These calculated values have been blurred a little, so none is exact

According to approximate HSE06, a defect pair of a Hf-for-Al substitution and a C-for-N substitution in AlN (aluminum nitride) has a pair binding energy (C_{N}^{-} + Hf_{Al}^{+} → (C_{N}–Hf_{Al})^{0}, positive = bound) of 0.96 eV.
At the approximate HSE06 level, a defect pair of an O-site vacancy and antisite N on the O sublattice in Si2N2O (disilicon dinitride oxide) (space group Cmc21) shows a pair binding energy (N_{O}^{-} + V_{O}^{0} → (N_{O}–V_{O})^{-}, positive = bound) of 0.19 eV.
According to approximate HSE06, a defect pair of a Ti-site vacancy and a F-for-O substitution in anatase titanium dioxide (remark: the host may rearrange around F_O–v_Ti(+2); the host may rearrange around v_Ti(0)) has a pair binding energy (F_{O}^{+} + V_{Ti}^{0} + h⁺ → (F_{O}–V_{Ti})^{2+}, positive = bound) of 0.97 eV.
According to approximate HSE06, a defect pair of an As-site vacancy and a Be-for-Ga substitution in CuAu-type In0.5Ga0.5As (modeled as an ordered alloy) has a pair binding energy (Be_{Ga}^{-} + V_{As}^{+} + 2 h⁺ → (Be_{Ga}–V_{As})^{2+}, positive = bound) of 0.4 eV.